# Values estimated by a neural network for real and hypothetical materials (not calculations)

crystal & symmetry & system & functional & ionization potential [eV] \\
\hline
Bi$_6$Yb$_6$Rb$_3$KCs$_2$($\bar{1}$12) slab & P$\bar{1}$, No. 2 & from the bulk band edges & ML-r2SCAN+rVV10 & 2.4 \\